Estimates for ideal, clean interfaces

ZnCr2O4 (110)/PbF2 (110) junction by ML-estimated r²SCAN+rVV10 → interface separation energy 1.13 J/m^2
Pm-3m NdCd(110) on Ama2 Sr2SnS4(100) by ML-estimated r²SCAN+rVV10 (remark: this method failed a lab check: work of separation) → interface separation energy 1.41 J/m^2